Surrogate-model predictions

CaS(100) deposited on CdCl2(0001) was studied in ML-r2SCAN+rVV10, where its work of separation per unit area equals 0.2 J/m².
Within ML-r2SCAN+rVV10, TaP(101) deposited on InF3(10-14) (remark: this method failed a lab check: work of separation) is found to have a work of separation per unit area of 2 J/m².